Estimated by a model fitted to DFT

Compound; Method; Remark; Result
AuZn (100)/CaAg (001); ML-predicted r²SCAN+rVV10; -; work per unit area to separate the interface into two free surfaces 2.31 J/m^2
HfTe₂ (0001)/β-Co (110); ML-predicted r²SCAN+rVV10; -; work per unit area to separate the interface into two free surfaces 1.32 J/m^2
tetragonal BaTiO₃ (110)/Sb₂Se₃ (100); ML-predicted r²SCAN+rVV10; -; work per unit area to separate the interface into two free surfaces 0.46 J/m^2
AgBr (100)/ScN (100); ML-predicted r²SCAN+rVV10; -; work per unit area to separate the interface into two free surfaces 0.66 J/m^2
Fe₄N (100)/PtSi (100); ML-predicted r²SCAN+rVV10; -; work per unit area to separate the interface into two free surfaces 3.95 J/m^2
TbMg (110)/Na₃Sb (101̄0); ML-predicted r²SCAN+rVV10; this method failed a lab check: work of separation; work per unit area to separate the interface into two free surfaces 0.52 J/m^2
I-42m Cu2CdSnS4(001) on P-43m Cu3NbSe4(110); ML-predicted r²SCAN+rVV10; -; work per unit area to separate the interface into two free surfaces 0.53 J/m^2
Ir (100)/RbCaF₃ (110); ML-predicted r²SCAN+rVV10; this method failed a lab check: work of separation; work per unit area to separate the interface into two free surfaces 0.75 J/m^2
P-3m1 SnS2(0001) on F-43m HfPdSn(110); ML-predicted r²SCAN+rVV10; -; work per unit area to separate the interface into two free surfaces 1.8 J/m^2
Pm-3m TiRe(100) on R-3m Bi2Te3(0001); ML-predicted r²SCAN+rVV10; this method failed a lab check: work of separation; work per unit area to separate the interface into two free surfaces 2.51 J/m^2
Te (101̄0)/Zn₂V₂O₇ (110); ML-predicted r²SCAN+rVV10; -; work per unit area to separate the interface into two free surfaces 0.27 J/m^2
RhSi (100)/Mg₂NF (001); ML-predicted r²SCAN+rVV10; this method failed a lab check: work of separation; work per unit area to separate the interface into two free surfaces 1.23 J/m^2
Ni(001) on HfO2(111) (baddeleyite structure); ML-predicted r²SCAN+rVV10; this method failed a lab check: a work of adhesion's change between two substrates; reversible work per unit area to separate the interface into two free surfaces 1.66 J/m^2
Im-3m V(110) on Im-3m Cs(111); ML-predicted r²SCAN+rVV10; -; work per unit area to separate the interface into two free surfaces 0.72 J/m^2
interface between Cu (111) and VB (111) (CrB structure); ML-predicted r²SCAN+rVV10; this method has passed no lab check, and failed one on pairs that react; reversible work per unit area to separate the interface into two free surfaces 3.66 J/m^2
Fm-3m ScSb(100) on F-43m LiAlSi(100); ML-predicted r²SCAN+rVV10; this method failed a lab check: work of separation; work per unit area to separate the interface into two free surfaces 1.64 J/m^2
NaMgF₃ (010)/CaO (100); ML-predicted r²SCAN+rVV10; -; work per unit area to separate the interface into two free surfaces 0.7 J/m^2
TaB (001)/Zr₂Si (101); ML-predicted r²SCAN+rVV10; -; work per unit area to separate the interface into two free surfaces 4.5 J/m^2
BP (111)B/GaS (0001); ML-predicted r²SCAN+rVV10; -; work per unit area to separate the interface into two free surfaces 0.24 J/m^2
ScSe (100)/CaGa₂As₂ (101̄4); ML-predicted r²SCAN+rVV10; this method failed a lab check: work of separation; work per unit area to separate the interface into two free surfaces 0.87 J/m^2
interface between Pt (111) and W₂C (101) (ζ-Fe2N structure); ML-predicted r²SCAN+rVV10; this method has passed no lab check, and failed one on pairs that react; reversible work per unit area to separate the interface into two free surfaces 4.49 J/m^2
Nb (110)/rhombohedral LaAlO₃ (0001); ML-predicted r²SCAN+rVV10; this method failed a lab check: work of separation; work per unit area to separate the interface into two free surfaces 1.51 J/m^2
Pd₃Te₂ (110)/Cu (111); ML-predicted r²SCAN+rVV10; -; work per unit area to separate the interface into two free surfaces 2.32 J/m^2
LiPd (101̄0)/Sc₂Si₂O₇ (010); ML-predicted r²SCAN+rVV10; this method failed a lab check: work of separation; work per unit area to separate the interface into two free surfaces 1.65 J/m^2
IrGe (001)/BaPd (111); ML-predicted r²SCAN+rVV10; -; work per unit area to separate the interface into two free surfaces 1.97 J/m^2
Pd (111)/Te₂SO₇ (110); ML-predicted r²SCAN+rVV10; this method failed a lab check: work of separation; work per unit area to separate the interface into two free surfaces 0.96 J/m^2
HoTe (100)/NbTe₄ (100); ML-predicted r²SCAN+rVV10; -; work per unit area to separate the interface into two free surfaces 0.83 J/m^2
CoGa (110)/LaAsTe (001); ML-predicted r²SCAN+rVV10; this method failed a lab check: work of separation; work per unit area to separate the interface into two free surfaces 1.4 J/m^2
P42/mnm RuO2(100) on Imma BaPbO3(001); ML-predicted r²SCAN+rVV10; this method failed a lab check: work of separation; work per unit area to separate the interface into two free surfaces 1.77 J/m^2
WSi₂ (110)/NaLuS₂ (101̄4); ML-predicted r²SCAN+rVV10; this method failed a lab check: work of separation; work per unit area to separate the interface into two free surfaces 1.11 J/m^2
Pm-3m FeRh(100) on P213 OsSi(100); ML-predicted r²SCAN+rVV10; this method failed a lab check: work of separation; work per unit area to separate the interface into two free surfaces 4.48 J/m^2
Mo (110)/LaSb (100); ML-predicted r²SCAN+rVV10; -; work per unit area to separate the interface into two free surfaces 2.23 J/m^2